Machine-learning estimates, not calculations

estimated r2SCAN+rVV10 run on KBr(110) [Fm-3m] covered by Ni3C(01-12) [R-3c] (remark: this method failed a lab check: work of separation) finished: W_sep = 0.8 J/m2
estimated r2SCAN+rVV10 run on ZrS3(001) [P2_1/m] covered by Sc4C3(110) [I-43d] finished: W_sep = 2.25 J/m2
estimated r2SCAN+rVV10 run on AgCu2PS4(010) [Pmn2_1] covered by MnPt(110) [P4/mmm] (remark: this method failed a lab check: work of separation) finished: W_sep = 1.62 J/m2
estimated r2SCAN+rVV10 run on HgIn(01-12) [R-3m] covered by Ni3Sn4(100) [C2/m] finished: W_sep = 2.05 J/m2
estimated r2SCAN+rVV10 run on TbAs(100) [Fm-3m] covered by AuSn(10-10) [P6_3/mmc] finished: W_sep = 1.04 J/m2
estimated r2SCAN+rVV10 run on Cu2MgSiS4(010) [Pmn2_1] covered by AgCu2PS4(010) [Pmn2_1] finished: W_sep = 0.76 J/m2
estimated r2SCAN+rVV10 run on CdAs2(110) [I4_122] covered by PtSi(011) [Pnma] (remark: this method failed a lab check: work of separation) finished: W_sep = 1.18 J/m2
estimated r2SCAN+rVV10 run on BeAl2O4(100) [Pnma] covered by NbSb2(001) [C2/m] (remark: this method failed a lab check: work of separation) finished: W_sep = 1.63 J/m2
estimated r2SCAN+rVV10 run on ScN(001)/Pb(111) interface (remark: this method failed its lab check) finished: W_sep = 0.62 J/m2
estimated r2SCAN+rVV10 run on V2AlC(0001) [P6_3/mmc] covered by YCu5(10-10) [P6/mmm] finished: W_sep = 3.6 J/m2
estimated r2SCAN+rVV10 run on Al-terminated Ti2AlN(0001)/Rh(111) interface (remark: this method has passed no lab check, and failed one on pairs that react) finished: W_sep = 4.91 J/m2
estimated r2SCAN+rVV10 run on Pt(110) [Fm-3m] covered by LaCu2(0001) [P6/mmm] finished: W_sep = 4.49 J/m2
estimated r2SCAN+rVV10 run on BaSO4(100)/RuAl(110) interface (remark: this method failed a lab check: a work of adhesion's change between two substrates) finished: W_sep = 0.59 J/m2
estimated r2SCAN+rVV10 run on P63/mcm Zr5Si3(10-11) on R-3m Sr2NBr(10-14) (remark: this method failed a lab check: work of separation) finished: W_sep = 1.68 J/m2
estimated r2SCAN+rVV10 run on CuS2(110) [Pa-3] covered by Nb2B3(010) [Cmcm] finished: W_sep = 3.81 J/m2
estimated r2SCAN+rVV10 run on V-terminated V3Si(001)/NiAl(110) interface (remark: this method has passed no lab check, and failed one on pairs that react) finished: W_sep = 3.23 J/m2
estimated r2SCAN+rVV10 run on LaNbO4(110) [C2/c] covered by Co(110) [Fm-3m] (remark: this method failed a lab check: work of separation) finished: W_sep = 1.03 J/m2
estimated r2SCAN+rVV10 run on OsP2(101) [Pnnm] covered by IrAs3(100) [Im-3] finished: W_sep = 2.25 J/m2
estimated r2SCAN+rVV10 run on Ti3AlC(100) [Pm-3m] covered by WC(10-10) [P-6m2] finished: W_sep = 4.64 J/m2
estimated r2SCAN+rVV10 run on I-4 Cu2ZnSnS4(001) on Pnma TlAgTe(100) finished: W_sep = 0.95 J/m2
estimated r2SCAN+rVV10 run on ZrO2(110) [Fm-3m] covered by Al(110) [Fm-3m] (remark: this method failed a lab check: work of separation) finished: W_sep = 1.41 J/m2
estimated r2SCAN+rVV10 run on Pbcn Mo2C(101) on Fm-3m LaH2(111) finished: W_sep = 2.58 J/m2
estimated r2SCAN+rVV10 run on NaInSe2(10-14) [R-3m] covered by ZnSiAs2(110) [I-42d] finished: W_sep = 0.53 J/m2
estimated r2SCAN+rVV10 run on WSi2(101) [I4/mmm] covered by Ba2Nb5O9(001) [P4/mmm] finished: W_sep = 1.61 J/m2
estimated r2SCAN+rVV10 run on R-3m RbYS2(0001) on F-43m AlP(110) finished: W_sep = 0.22 J/m2
estimated r2SCAN+rVV10 run on TiCoSb(100) [F-43m] covered by GaAs(110) [F-43m] finished: W_sep = 1.45 J/m2
estimated r2SCAN+rVV10 run on Ni3N(10-11) [P6_322] covered by HoTl(110) [Pm-3m] finished: W_sep = 3.6 J/m2
estimated r2SCAN+rVV10 run on InAs(110) [F-43m] covered by RbSmO2(10-14) [R-3m] finished: W_sep = 0.55 J/m2
estimated r2SCAN+rVV10 run on I4/mmm Y2BiO2(001) on R-3m NaInS2(10-14) (remark: this method failed a lab check: work of separation) finished: W_sep = 1.93 J/m2
estimated r2SCAN+rVV10 run on AgGaSe2(101) [I-42d] covered by AcH2(110) [Fm-3m] (remark: this method failed a lab check: work of separation) finished: W_sep = 1.48 J/m2
estimated r2SCAN+rVV10 run on PtAs2(110) [Pa-3] covered by CaCl2(010) [Pnnm] finished: W_sep = 0.69 J/m2
estimated r2SCAN+rVV10 run on K-terminated KMgF3(001)/Al3Sc(111) interface (remark: this method failed a lab check: a work of adhesion's change between two substrates) finished: W_sep = 0.32 J/m2